ML-HSE predicts that triclinic CaZn2InAsN2 (P-1, triclinic) has a predicted band gap Eg of 1.08 eV.
ML-r²SCAN on a learned potential's paths predicts that migration of the Zr vacancy in orthorhombic Zr3AuC (Cmcm, orthorhombic) (path: the easiest) has a diffusion barrier of 1.77 eV.